{"formula": "amorphous SiO2/HfO2 with an oxide layer of 75% Be and 25% Mg", "xc": "ML-r²SCAN", "remark": "a learned potential made the glass; this method failed a lab check; the HfO2 is largely crystalline", "threshold shift [V]": -0.029}